Task: estimate the ML model of a dielectric-dependent hybrid + SOC result for β-Al0.5In0.5GaO3/β-Ga2O3 on β-Ga2O3(−201) (remark: this method failed a lab check).
Answer: CBM of the second layer relative to the first layer -0.10 eV

Q: What does ML-r²SCAN+rVV10 give for C20H10Pr2O18 (R-3m, rhombohedral)?
A: The average electron effective mass is 3.9 mₑ.

Q: What does ML-r²SCAN+rVV10 give for Ba1 Mg2 Sb2 (P-3m1, trigonal) (for T = 300 K)?
A: The lattice contribution to thermal conductivity in the isotopically pure limit is 7.4 W/m-K.

Q: What does ML-r²SCAN+rVV10 with HSE06 band edges give for a W(110) coating on baddeleyite-structured ZrO2(001)?
A: The Φ_Bn is 1.25 eV.

Q: What does ML-r²SCAN+rVV10 give for cubic InP(110) on orthorhombic Sr3Sn2O7(100) (remark: this method failed a lab check)?
A: The separation work is 0.60 J/m2.

Q: What does ML-r²SCAN+U+rVV10 give for Cl9 Rb3 V2 (P6_3/mmc, hexagonal) (remark: without LO-TO splitting)?
A: The highest-frequency Γ mode without LO–TO splitting is 373 cm^-1.

Q: What does ML-r²SCAN+rVV10 give for Br9 Cl8 Cs3 Cu5 Pd2 (P6_122, hexagonal)?
A: The predicted E_g is 0.18 eV.

Q: What does ML-r²SCAN give for the Pt(Pb) alloy at 850 K?
A: The free energy of grain boundary segregation is -0.54 eV.

Q: What does ML-HSEsol give for C4 Co3 In1 Th1 (Cm, monoclinic)?
A: The predicted E_g is 0.00 eV.

Q: What does an ML model of the study of a defect (r²SCAN+rVV10, against HSE06's band edges) give for P(i) in ordered ZnTe0.25Se0.75 (P3m1, trigonal) (remark: further charges may be stable)?
A: The defect formation energy E_f (E_F at midgap, most favorable chemical potentials) is 2.64 eV.

Task: estimate the ML-r²SCAN+rVV10 result for As1 Cd2 In3 S5 (P1, triclinic).
Answer: predicted E_g 1.28 eV

Task: estimate the ML-r²SCAN result for Dy16 Hg1 O48 Si12 Ti3 (P1, triclinic) (remark: 4f levels left out).
Answer: predicted E_g 0.78 eV

Q: What does ML-r²SCAN+rVV10 on a learned potential's paths give for Cs diffusion via vacancies in Cs1 K1 Se3 Ti1 (C2/m, monoclinic) (ion charge: 1, path: the easiest)?
A: The barrier height for migration is 0.47 eV.

Task: estimate the ML-r²SCAN result for CaAg2Ni6 (P4/mmm).
Answer: unscreened plasma frequency 4.31 eV

Q: What does ML-r²SCAN+rVV10 give for As3 Bi1 Y4 (P6_3/mmc, hexagonal)?
A: The shear modulus μ is 47.6 GPa.

Task: estimate the ML-r²SCAN result for MgMn on amorphous ZrO2 with 2 O/nm² between them (remark: a learned potential made the glass; this method failed a lab check).
Answer: gate electrode EWF 3.53 eV

Task: estimate the ML-r²SCAN+rVV10 result for Se-Ge-Ca glass (23 at.% Ge and 15 at.% Ca, balance Se) (remark: a learned potential made the glass).
Answer: energy of formation from the elements -0.50 eV per atom

Q: What does ML-HSE give for the (0001) surface plane of Gd6 Mo1 O12 (R-3, rhombohedral) (from the bulk band edges)?
A: The ionization potential (IP) is 6.71 eV.

Q: What does ML-r²SCAN give for La2 Ru2 Si1 (Cmce, orthorhombic)?
A: The unscreened plasma frequency is 2.68 eV.

Task: estimate the ML-r²SCAN result for MnAuO2 (P63/mmc).
Answer: unscreened plasma frequency 2.77 eV

Q: What does ML-HSE give for the (331) surface plane of Mg6 O8 Pd1 (Fm-3m, cubic) (from the bulk band edges)?
A: The ionization potential (IP) is 6.87 eV.

Task: estimate the ML-HSE result for GaInS3 (Cmc21).
Answer: high-frequency relative permittivity 5.77

Q: What does ML-r²SCAN give for a film of Co on BAs(001)?
A: The energy per unit interface area is 1.96 J/m2.

Q: What does ML-r²SCAN+rVV10 with HSE06 band edges give for a bixbyite Gd2O3(110)/cubic GaAs(110) junction (remark: 4f levels left out)?
A: The VBM of the film relative to the substrate is -3.00 eV.

Task: estimate the ML-r²SCAN result for Ca3Ni4Al2 (C2/m).
Answer: unscreened plasma frequency 4.00 eV

Task: estimate the ML-r²SCAN result for the (130) surface plane of Ca3 S1 Se2 (Immm, orthorhombic).
Answer: ionization potential (IP) 4.94 eV

Task: estimate the ML-r²SCAN and r²SCAN+rVV10 result for Ba2 Pa1 Sb3 (C2/m, monoclinic).
Answer: high-frequency relative permittivity 13.5

Task: estimate the ML-r²SCAN result for P-Ca-Si glass (12 at.% Ca and 8 at.% Si, balance P) (remark: a learned potential made the glass; the modulus is about 15% above a fully relaxed glass's).
Answer: Young's modulus 42.4 GPa

Q: What does ML-HSE give for B1 Bi1 Mg2 O6 (R3, rhombohedral)?
A: The predicted E_g is 3.02 eV.

Q: What does ML-r²SCAN give for Pb1 Pr4 Se16 Si4 Sr1 (P2_12_12_1, orthorhombic)?
A: The static k value is 17.6.

Task: estimate the ML-HSE result for Te(O) in Ba1 O3 Si1 (R-3m, rhombohedral) (remark: further charges may be stable).
Answer: (-/0) CTL above the VBM 4.41 eV

Q: What does ML-r²SCAN give for Al10 Ca2 Cs1 Ir2 Pd6 (P2/m, monoclinic)?
A: The formation energy per atom is -0.79 eV per atom.